{"compound": "BaSeO4", "space_group": "P42/ncm", "system": "(100) surface plane, from the bulk band edges", "method": "ML-hybrid DFT (HSE06)", "ionization energy [eV]": 8.62}
{"compound": "Ba2O3", "space_group": "R-3", "system": "missing O atom, at the chemical potential limit most favorable to the defect", "method": "ML-r2SCAN+rVV10 with HSE06 band edges", "remark": "further charges may be stable", "formation energy with Fermi level in mid gap [eV]": 0.18}
{"compound": "Fe(110) on LaInO3(100) (orthorhombic perovskite structure)", "method": "ML-r2SCAN+rVV10 with HSE06 band edges", "electron barrier [eV]": 1.01}
{"compound": "Bi2HgSe4", "space_group": "R-3m", "system": "(0001) surface", "method": "an ML model of the study of adsorption in HSE06+D4 (starting from r2SCAN+rVV10's structures)", "adsorption energy of CO by HSE06+D4 [eV]": -0.11}